Q: What does ML-HSE06 give for Li₆Ni₅Sn₃SbO₁₈ (#12)?
A: The predicted band gap is 1.56 eV.

Q: What does ML-HSE06 give for MgCd2Zn2Se5 (I-4m2)?
A: The predicted band gap is 2.10 eV.

Task: estimate the ML-HSE06 result for AgBiP₂Se₆ (#146).
Answer: predicted band gap 1.95 eV

Q: What does ML-HSE06 give for BiMg₂Sb₃O₁₂ (#35)?
A: The predicted band gap is 1.89 eV.

Q: What does ML-HSE06 give for Sm₃CoAlS₇ (#173) (remark: 4f levels left out)?
A: The predicted band gap is 2.14 eV.

Q: What does ML-HSE06 give for SrAl₂S₄ (strontium thioaluminate) (#82)?
A: The predicted band gap is 4.76 eV.

Q: What does ML-HSE06 give for Li6LaSb3 (R-3m)?
A: The predicted band gap is 0.54 eV.

Task: estimate the ML-HSE06 result for CsAg₂NbS₄ (#40).
Answer: predicted band gap 2.81 eV

Task: estimate the ML-HSE06 result for Bi16O7SF32 (P1).
Answer: predicted band gap 5.05 eV

Task: estimate the ML-HSE06 result for NaCaGeO5 (P1).
Answer: predicted band gap 4.07 eV

Task: estimate the ML-HSE06 result for TaW15B16 (C2).
Answer: predicted band gap 0.00 eV

Task: estimate the ML-HSE06 result for LaScO3 (Imma).
Answer: predicted band gap 5.65 eV

Q: What does ML-HSE06 give for Rb₃Sc₁₁CdTe₄O₁₅ (#12)?
A: The predicted band gap is 1.86 eV.

Q: What does ML-HSE06 give for Na2Ce3Pu3Br16 (R-3m)?
A: The predicted band gap is 2.40 eV.

Q: What does ML-G0W0 with spin-orbit coupling give for Sr₁₂GeTe₃Se₁₀ (#166)?
A: The predicted band gap is 3.07 eV.

Q: What does ML-HSE06 give for Y₆NiSi₂S₁₄ (#143)?
A: The predicted band gap is 2.79 eV.

Q: What does ML-HSE06 give for NdAsS (#62) (remark: 4f levels left out)?
A: The predicted band gap is 0.21 eV.

Task: estimate the ML-HSE06 result for NaLiZnTe₂ (#10).
Answer: predicted band gap 2.35 eV

Q: What does ML-HSE06 give for C₇H₇NO₄ (#33)?
A: The predicted band gap is 3.73 eV.

Q: What does ML-G0W0 with spin-orbit coupling give for Cd2HfGe3Br14 (P1)?
A: The predicted band gap is 4.06 eV.

Task: estimate the ML-HSE06 result for LaAc₂NpO₈ (#10).
Answer: predicted band gap 2.26 eV

Q: What does ML-DD-r2SCANH with spin-orbit coupling give for In2TeS2 (Cc)?
A: The predicted band gap is 2.13 eV.

Task: estimate the ML-HSE06 result for CdGeSe2 (Imm2).
Answer: predicted band gap 1.08 eV

Q: What does ML-HSE06 give for Ca₆MgIn₃ (#11)?
A: The predicted band gap is 0.00 eV.